Surrogate-model predictions

ML-r2SCAN predicts that interstitially diffusing Nb [+1] in C (diamond-cubic) has a migration energy of 3.48 eV.